Learned estimates of DFT results (not calculations).

- MgK2GeSe4 [No. 121], selenium vacancy (V_Se): ML-DD-RSH-CAM (remark: further charges may be stable) transition level above valence band (0/-1) 3.24 eV
- Cd3CaCs4F12 [No. 229]: ML-HSE06 predicted band gap 6.06 eV
- titanium dioxide (100) [P42/mnm] contacted by hexagonal Nb3Te4(10-10): ML-r²SCAN+rVV10 with HSE06 band edges (remark: this method failed a lab check) electron barrier 0.47 eV
- Au5FeW [No. 123]: ML-r²SCAN plasma frequency 3.93 eV
- ordered Zr2Sn0.5Ge0.5 [No. 124]: ML-r²SCAN predicted band gap 0.00 eV
- amorphous P90Si10 oxide: ML-r²SCAN+rVV10 (remark: a learned potential made the glass) density 2.53 g/cm³
- MnCs3O4 [No. 62]: ML-HSE06 predicted band gap 3.65 eV
- ordered Hf0.875Zr0.125Te2 [No. 119], hafnium–zirconium anti-site defect pair, charge: 0: ML-r²SCAN energy to exchange two nearby atoms -0.02 eV
- niobium(110) bonded to X1 oxyorthosilicate-structured lanthanum oxyorthosilicate (100): ML-r²SCAN+rVV10 (remark: this method failed a lab check) work of separation 1.38 J/m²
- amorphous Si49Nb29Ti22 oxide: ML-r²SCAN (remark: a learned potential made the glass) static dielectric constant 9.6
- PtNiTe3 [No. 6]: ML-r²SCAN predicted band gap 0.00 eV
- Cu2O(SeO4) [C2/m]: ML-r²SCAN and HSE06 static dielectric constant 8.5
- Al3Ni/a-Al2O3 gate stack: ML-r²SCAN (remark: a learned potential made the glass; this method failed a lab check) effective work function 3.65 eV
- PbRbSbCl6 [No. 163]: ML-r²SCAN+rVV10 mean electron effective mass 1.49 m_e
- NaLiTeSe3 [P21/m], at 300 K: ML-r²SCAN+rVV10 isotopically pure lattice thermal conductivity 0.96 W/(m K)
- InKIBr [No. 160]: ML-r²SCAN+rVV10 predicted band gap 2.74 eV